{"formula": "PdFe5Ir6", "sg": "Imma", "xc": "ML-r2SCAN", "highest plasma frequency [eV]": 3.5}